The numbers that follow are not calculations or measurements: all are machine-learned estimates of what the specified method would give. Some random noise has been added.

Going by estimated r2SCAN, the segregation energy (negative when the best interface site is more stable than a site inside the semiconductor) for substitutional Te at the interface of Pt$_3$In (relaxed from COD 9009698) on Si(110) (remark: an idealized interface) should be -1.9 eV.
Applied to the Ag–F complex (Ag_Si–Fᵢ) in zinc-blende Si₀.₅Ge₀.₅ (No. 216, ordered alloy), estimated HSE06 gives the binding energy (energy cost of separating the pair) for neutral defects as 0.65 eV.
The estimated HSE06 number for the pair binding energy (neutral defects, positive = bound) of a pair made of a substitutional N dopant and a substitutional C dopant (N_{Ge}–C_{Ge}) in diamond-cubic Ge is 0.54 eV.
This section concerns Ti-site Nb complexed with a Cu interstitial in antiferrodistortive strontium titanium trioxide, whose Eb (energy released on pairing) for neutral pair from neutral constituents in estimated HSE06 is 0.8 eV.
For reference, the estimated HSE06 stepwise interstitial binding energy for Ni at an interstitial site trapped by the Zn3V cluster in diamond cubic Si (Fd-3m) (remark: all defects neutral) is about 1.6 eV.
